Properties predicted by machine learning for known or invented materials

- amorphous La0.79Sn0.21O1.605: ML-r²SCAN+rVV10 (remark: a learned potential made the glass) elastic modulus 83 GPa
- amorphous As43Ga7Se24Te26: ML-r²SCAN+rVV10 (remark: a learned potential made the glass) elastic modulus 20.8 GPa
- amorphous Si0.93B0.07OxNy (N/(N+O) = 0.42): ML-r²SCAN+rVV10 (remark: a learned potential made the glass) elastic modulus 135 GPa
- amorphous Si41In40Ge19 oxide: ML-r²SCAN+rVV10 (remark: a learned potential made the glass) elastic modulus 77 GPa
- amorphous Al58Sr25Hf17 oxide: ML-r²SCAN+rVV10 (remark: a learned potential made the glass) elastic modulus 102 GPa
- melt-quenched amorphous ZnO-GeO2-Ga2O3 (molar ratio 60.4:35.4:4.2): ML-r²SCAN+rVV10 (remark: a learned potential made the glass) elastic modulus 83 GPa
- amorphous Sn57Si43 oxynitride with 20% N: ML-r²SCAN+rVV10 (remark: a learned potential made the glass) elastic modulus 95 GPa
- amorphous Cu48P26Si19B7: ML-r2SCAN (remark: a learned potential made the glass; the modulus is about 15% above a fully relaxed glass's) elastic modulus 87 GPa
- amorphous MgOxNy (N/(N+O) = 0.05): ML-r²SCAN+rVV10 (remark: a learned potential made the glass) elastic modulus 121 GPa
- amorphous In0.7Zn0.3O1.35: ML-r²SCAN+rVV10 (remark: a learned potential made the glass) elastic modulus 105 GPa
- amorphous Fe66O34 at 2.469 g/cm³: ML-r²SCAN+rVV10 (remark: a learned potential made the glass) elastic modulus 157 GPa
- amorphous Mo64Al36 oxynitride with 20% N: ML-r²SCAN+rVV10 (remark: a learned potential made the glass) elastic modulus 106 GPa
- amorphous La51Pb27Ba22 oxide: ML-r²SCAN+rVV10 (remark: a learned potential made the glass) elastic modulus 46.4 GPa
- amorphous In0.84Zn0.09Ga0.07O1.455: ML-r²SCAN+rVV10 (remark: a learned potential made the glass) elastic modulus 109 GPa
- amorphous Ag33Zn27Ga24Al16 oxide: ML-r²SCAN+rVV10 (remark: a learned potential made the glass) elastic modulus 83 GPa
- amorphous Hf0.66Ti0.16Si0.09W0.09O2.09: ML-r²SCAN+rVV10 (remark: a learned potential made the glass) elastic modulus 118 GPa